Estimated by a model fitted to DFT

Fm-3m LaMg3(110) on C2/m AlNbO4(110) was studied in ML-predicted r²SCAN+rVV10 (remark: this method failed a lab check: work of separation), where its W$_{sep}$ equals 1.63 J m⁻².
a NaBr(100)/KMgH$_3$(100) junction was studied in ML-predicted r²SCAN+rVV10, where its W$_{sep}$ equals 0.23 J m⁻².
a Ta$_3$Al$_2$C(100)/BaTe(100) junction was studied in ML-predicted r²SCAN+rVV10 (remark: this method failed a lab check: work of separation), where its W$_{sep}$ equals 1.57 J m⁻².
Within ML-predicted r²SCAN+rVV10, a BeSiN$_2$(010)/cubic ZrO$_2$(110) junction is found to have a W$_{sep}$ of 2.15 J m⁻².
F-43m BN(100) on P63/mmc Li3P(0001) was studied in ML-predicted r²SCAN+rVV10, where its W$_{sep}$ equals 2.17 J m⁻².
a Mo$_2$C(010)/BaI$_2$(001) junction was studied in ML-predicted r²SCAN+rVV10 (remark: this method failed a lab check: work of separation), where its W$_{sep}$ equals 1.16 J m⁻².
a V$_3$Sb(110)/ScAlO$_3$(100) junction was studied in ML-predicted r²SCAN+rVV10 (remark: this method failed a lab check: work of separation), where its W$_{sep}$ equals 2.72 J m⁻².
a Pd$_3$B(110)/Ag$_2$GeS$_3$(100) junction was studied in ML-predicted r²SCAN+rVV10 (remark: this method failed a lab check: work of separation), where its W$_{sep}$ equals 1.31 J m⁻².